Approximate values from a learned model for known or invented materials

TiO₂ (#61), Al-for-Ti substitution | ML-HSE (remark: further charges may be stable) | transition level below conduction band (+1/0): 3.28 eV
MgSnN2 (Pna21), N vacancy | ML-HSE (remark: further charges may be stable) | transition level below conduction band (+1/0): 0.05 eV
Bi₂Te₂S (#166), F-for-S substitution | ML-r2SCAN+rVV10 with HSE06 band edges (remark: further charges may be stable) | transition level below conduction band (+1/0): 0.00 eV
YPSe3S (P-1), F on S's site | ML-DD-RSH-CAM (remark: further charges may be stable) | transition level below conduction band (+1/0): 1.59 eV
HgZnS₂ (#115), H interstitial | ML-r2SCAN with HSE06 band edges (remark: further charges may be stable) | transition level below conduction band (+1/0): 0.01 eV
In₂AsP (#122), H interstitial | ML-DD-RSH-CAM (remark: further charges may be stable) | transition level below conduction band (+1/0): 0.00 eV
Ba₂In₅P₅ (#62), Si-for-P substitution | ML-r2SCAN+rVV10 with HSE06 band edges (remark: further charges may be stable) | transition level below conduction band (+1/0): 1.03 eV
Al9In3Ga4N16 (I4/mmm), N vacancy | ML-DD-RSH-CAM (remark: further charges may be stable) | transition level below conduction band (+1/0): 0.18 eV
Sr(SbO₃)₂ (#205), O vacancy | ML-r2SCAN with HSE06 band edges (remark: further charges may be stable) | transition level below conduction band (+1/0): 1.38 eV
Cd₄TeSe₃ (#25), Ca-for-Cd substitution | ML-r2SCAN+rVV10 with HSE06 band edges (remark: further charges may be stable) | transition level below conduction band (+1/0): 1.44 eV
SbSe₂ (#198), F-for-Se substitution | ML-HSE (remark: further charges may be stable) | transition level below conduction band (+1/0): 0.50 eV
CaCuSF (#129), H interstitial | ML-r2SCAN with HSE06 band edges (remark: further charges may be stable) | transition level below conduction band (+1/0): 1.63 eV